Machine-learning estimates, not calculations

4H-silicon carbide, Ga_{Si}–In_{Si} center / estimated DFT-HSE06 (remark: shallow levels aren't counted) / transition level ε(−/2−) measured from the VBM 1 eV